Properties predicted by machine learning for real and hypothetical materials.

ML-HSE run on Sr3TiNp2O9 (space group P-3m1) finished: estimated bandgap energy = 2.49 eV
ML-DD-RSH-CAM run on GaAlF6 (space group R-3), magnesium-on-gallium substitution (remark: further charges may be stable) finished: charge-state transition level (0/+) referenced to the VBM = 2.69 eV
ML-r²SCAN+rVV10 run on monolayer WS2 on Ru(10-10) finished: work of adhesion W_adh for rigid separation = 1.57 J m⁻²
ML-r²SCAN+U run on NaK3MoO5 (space group P-1), (010) slab finished: ionization potential (IP) = 3.69 eV
ML-r²SCAN+rVV10 run on a-P–S (11 at.% P and 89 at.% S) (remark: a learned potential made the glass) finished: mass density (ρ) = 2.05 g/cc
ML-r²SCAN+rVV10 run on ScMnInSe3 (space group P2_1/m) finished: effective mass of holes = 0.87 m0
an ML model of the study of adsorption in HSE06 (starting from r²SCAN's structures) run on Ca2ZrO4 (space group Pbam), (010) slab finished: HSE06 adsorption energy of H = 0.78 eV
ML-r²SCAN+rVV10 run on Er7FeI12 (space group R-3), neutral Fe vacancy, Fe-rich finished: defect formation energy = 1.52 eV